* MgAs (Pbca): ML-r2SCAN+rVV10 incompressibility 55 GPa
* Mg3Rh2Si2 (Pbcm): ML-r2SCAN incompressibility 108 GPa
* amorphous Ge<sub>0.12</sub>Si<sub>0.18</sub>As<sub>0.23</sub>Te<sub>0.47</sub>: an ML model of a learned potential density 4.7 g cm⁻³
* LiDyMnGa4 (P63/mmc): ML-r2SCAN, quasi-harmonic to first order r²SCAN orientation-averaged coefficient of linear thermal expansion at 300 K 18 ×10⁻⁶ K⁻¹
* HfZrWC<sub>3</sub> (11-20) surface (P3m1): ML-r2SCAN r2SCAN-calculated hydrogen adsorption energy ΔE_H -1.0 eV
* two-layer CrPS<sub>3</sub> slab: ML-r2SCAN+rVV10 (remark: this method failed a lab check) work of separation 0.27 J m-2
* hexagonal AlN (0001)A with a monoclinic Pt<sub>3</sub>Si (10-1) overlayer, fit 3: ML-r2SCAN+rVV10 with HSE06 band edges (remark: this method failed a lab check) n-type Schottky barrier height 3.2 eV
* Chevrel-phase Mo<sub>3</sub>S<sub>4</sub> (10-11) surface: ML-r2SCAN r2SCAN-calculated hydrogen adsorption energy ΔE_H 0.0 eV
* La<sub>2</sub>Zn<sub>2</sub>InO<sub>6</sub> (C2/c): ML-r2SCAN E<sub>form</sub> -2.5 eV/atom
* Pd3Cu3In2 (Pmmm): ML-r2SCAN incompressibility 148 GPa
* Nb4HfRu (P4/mmm): ML-r2SCAN Drude plasma frequency 5.5 eV
* Co<sub>3</sub>Ir/a-SiO<sub>2</sub> interface: ML-r2SCAN (remark: a learned potential made the glass) ideal work of separation with unrelaxed surfaces 1.0 J m-2
* Ca<sub>3</sub>Mn<sub>2</sub>V<sub>3</sub>O<sub>12</sub> (I4<sub>1</sub>/acd): ML-r2SCAN+U incompressibility 115 GPa
* Cr<sub>4</sub>Si<sub>3</sub> (I222): ML-r2SCAN modulus of rigidity 106 GPa
* molybdenum, isolated Nb impurity: ML-r2SCAN impurity solution energy relative to its pure element -0.5 eV
* NiNb<sub>4</sub>Se<sub>8</sub> (0001) surface (P6<sub>3</sub>/mmc): an ML model of the study of adsorption in HSE06+D4 (starting from r2SCAN's structures) HSE06-D4 adsorption energy of OH 0.2 eV
* solid solution of sodium in molybdenum at a temperature of 600 K: ML-r2SCAN free energy change per solute atom on segregation from the bulk to grain boundaries -1.2 eV
* In<sub>0.875</sub>Al<sub>0.125</sub>P<sub>0.25</sub>Sb<sub>0.75</sub>/MgSe<sub>1−x</sub>Te<sub>x</sub> (x = 0.75) interface grown on GaSb(001): ML-HSE06 + SOC (remark: this method failed a lab check) conduction-band edge of MgSe<sub>0.25</sub>Te<sub>0.75</sub> above that of In<sub>0.875</sub>Al<sub>0.125</sub>P<sub>0.25</sub>Sb<sub>0.75</sub> 0.9 eV
* Ba<sub>3</sub>InN (P-1), neutral missing nitrogen atom, nitrogen chemical potential at its upper limit: ML-r2SCAN ΔE<sub>f</sub> 1.4 eV
* Mg<sub>3</sub>Ni<sub>7</sub>N<sub>4</sub> (Immm): ML-r2SCAN E<sub>form</sub> -0.3 eV/atom
* ZnSc<sub>2</sub>O<sub>4</sub> (Imma), diffusion of interstitial zinc, ion charge: 2, path: the easiest: ML-HSE06 on a learned potential's paths migration barrier 0.3 eV
* Ta2CaN (Cmcm), (010) surface: ML-r2SCAN r2SCAN-calculated sulfur adsorption energy ΔE_S -2.9 eV
* Hg0.6875Mg0.3125S/In0.5Ga0.5P on GaAs(001): ML-HSE06 + SOC (remark: this method failed a lab check) valence-band edge of Hg<sub>0.6875</sub>Mg<sub>0.3125</sub>S above that of In<sub>0.5</sub>Ga<sub>0.5</sub>P -0.5 eV
* In<sub>0.6875</sub>Al<sub>0.1875</sub>Ga<sub>0.125</sub>P/AlAs interface grown on GaAs<sub>0.6875</sub>P<sub>0.3125</sub>(001): ML-HSE06 + SOC (remark: this method failed a lab check) conduction-band edge of AlAs above that of In<sub>0.6875</sub>Al<sub>0.1875</sub>Ga<sub>0.125</sub>P -0.1 eV